{"formula": "Ca5Ge3/4H-SiC(000-1) Schottky contact", "xc": "ML-r2SCAN with HSE06 band edges", "remark": "this method failed a lab check", "Schottky barrier to the conduction band [eV]": 2.51}
{"formula": "AgKSeO4", "sg": "P31c, no. 159", "xc": "ML-HSE06 hybrid DFT", "ε_inf": 2.66}
{"formula": "LaGe2", "sg": "Imma, no. 74", "case": "neutral point defect Vac_La, La-rich conditions", "xc": "ML-r2SCAN meta-GGA", "formation energy [eV]": 3.92}
{"formula": "glassy Ga0.26Ge0.08Sb0.07Se0.59", "xc": "an ML model of a learned potential", "mass density [g/cm3]": 4.65}
{"formula": "Ti5Al2C3(0001)/SrTiO3(110) stack", "xc": "ML-r2SCAN+rVV10 with HSE06 band edges", "remark": "this method failed a lab check", "Schottky barrier to the conduction band [eV]": 0.03}
{"formula": "ordered Na0.5Li0.5AlGe2O6", "sg": "C2/c, no. 15", "case": "point defect Al_Ge", "xc": "ML-HSE06 hybrid DFT", "remark": "further charges may be stable", "trap level Et − Ev (0/−) [eV]": 1.18}
{"formula": "Bi12GeO20(110)/HfS2(0001) heterojunction", "xc": "ML-r2SCAN+rVV10 with HSE06 band edges", "valence band offset of Bi12GeO20 with respect to HfS2 [eV]": 0.55}
{"formula": "Ca20In2Te5Ir3", "sg": "R-3m", "xc": "ML-r2SCAN+rVV10", "plasma frequency [eV]": 1.53}